Estimated by a model fitted to DFT

crystal, theory, remark, work of separation [J/m²]
Ru2Si(010)/Hf2N2S(01-11) interface, surrogate r2SCAN+rVV10, this method failed a lab check: work of separation, 2.04
Pa-3 PdAs2(110) on Pm-3m ZrRh3(100), surrogate r2SCAN+rVV10, -, 3.47